| Crystal | Space group | Case | Functional | Remark | Result |
|---|---|---|---|---|---|
| La3Mg on amorphous Al2O3 | - | - | ML-r2SCAN | a learned potential made the glass; this method failed a lab check | gate electrode EWF 3.40 eV |
| Ni(111)/ML MoTe₂ junction | - | - | ML-r2SCAN+rVV10 | - | unrelaxed W_sep 1.37 J/m2 |
| glassy (SiO₂)₀.₇₁₇(CaO)₀.₂₁₄(Al₂O₃)₀.₀₇ | - | - | ML-r2SCAN+rVV10 | a learned potential made the glass | Young's modulus (Y) 70 GPa |
| Na4Zn4CdCu2F18 | P-1 | - | ML-r2SCAN | without LO-TO splitting | highest optical phonon frequency at Γ 528 1/cm |
| RhSrBaGe | No. 160 | neutral Sr vacancy (V_Sr), Sr-rich | ML-r2SCAN+rVV10 | - | formation energy 2.25 eV |
| LiAgMgZn3Al2O8 | P2 | - | ML-DD-RSH-CAM | - | predicted band-gap energy 4.44 eV |
| Cu₂Pt₂Mg | No. 59 | - | ML-PBEsol | - | electrical resistivity at 300 K 5.3 μΩ·cm |
| monolayer h-BN on Re(0001) | - | - | ML-r2SCAN+rVV10 with HSE06 band edges | this method failed a lab check | n-SBH 2.15 eV |
| melt-quenched amorphous W₆₀Co₂₆Pt₁₀B₄ (at.%) | - | - | ML-r2SCAN | a learned potential made the glass; the modulus is about 15% above a fully relaxed glass's | Young's modulus (Y) 202 GPa |
| Se17H15NNiO5S | P-1 | - | ML-HSE06 | - | predicted band-gap energy 1.83 eV |
| Hf₂Sc₂AuN₅ | No. 1 | - | ML-HSE06 | - | predicted band-gap energy 1.47 eV |
| BiSb₃O₆ | No. 62 | - | ML-r2SCAN | - | r2SCAN high-frequency relative permittivity 5.16 |
| Ga₅CoSc₃ | No. 38 | - | ML-r2SCAN | - | shear modulus 67 GPa |
| In0.5Ga0.5P/In0.3125Al0.6875P on AlP(001) | - | - | ML-HSE06 + spin-orbit coupling | this method failed a lab check | valence band lineup (first layer measured from the second layer) 0.42 eV |
| Sn₂RbCsP₂ | No. 11 | - | ML-r2SCAN | - | shear modulus 11.2 GPa |
| MoTa₄CN₄ | No. 5 | - | ML-HSE06 | - | predicted band-gap energy 0.00 eV |
| NbZrSi | No. 69 | - | ML-r2SCAN | - | plasma energy 3.47 eV |
| SnBiLaS₅ | No. 10 | - | ML-HSE06 | - | predicted band-gap energy 0.88 eV |
| amorphous Si86B14 oxynitride with 71% N | - | - | ML-r2SCAN+rVV10 | a learned potential made the glass | mass per unit volume 2.79 g/cm3 |
| BeSiN₂(010) (Pna2₁)/TaNi₂(110) (I4/mmm) interface, fit 4 | - | - | ML-r2SCAN+rVV10 | this method failed a lab check | ideal work of separation (W_sep) 3.11 J/m2 |
| LaPt₅ on an InAlAs₂(110) substrate | - | - | ML-r2SCAN with HSE06 band edges | this method failed a lab check | n-SBH 0.58 eV |
| Ti₃Mg₄Pu₃Ca₂O₁₈ | No. 12 | - | ML-r2SCAN | - | average electron effective mass 10.2 mₑ |
| CuMg₃Ba₅As₁₅ | No. 2 | - | ML-r2SCAN | - | r2SCAN high-frequency relative permittivity 10.9 |
| Al₄Y₂O₉ | No. 176 | - | ML-HSE06 | without LO-TO splitting | highest optical phonon frequency at Γ 905 1/cm |
| Al₂Nd₂MgO₇ | No. 136 | - | ML-TASK | 4f levels left out | predicted band-gap energy 5.33 eV |
| Hf2V3W | R-3m | - | ML-PBEsol + spin-orbit coupling | - | electrical resistivity at 300 K 78 μΩ·cm |
| amorphous Si0.7Hf0.3O2 on monolayer MoSe2 | - | - | ML-r2SCAN with hybrid band edges | a learned potential made the glass; this method failed a lab check | electron barrier height 2.34 eV |
| HgMg₇Ca₂₄O₃₂ | No. 69 | - | ML-r2SCAN | - | bulk modulus B 121 GPa |
| IrTa₂Si (112̄) | No. 11 | - | ML-r2SCAN | - | WF 4.65 eV |
| amorphous Si52Al24P24 oxide | - | - | ML-r2SCAN+rVV10 | a learned potential made the glass | Young's modulus (Y) 66 GPa |
| GeTe(112̄0) (R3m) on a Ge₂As₂Te₅(0001) (P3̄m1) substrate | - | - | ML-r2SCAN+rVV10 with HSE06 band edges | - | valence band lineup (film measured from the substrate) 0.15 eV |
| Rh₃SnY₄O₁₂ | No. 2 | O vacancy hopping, path: the easiest | ML-r2SCAN on a learned potential's paths | - | migration energy 1.05 eV |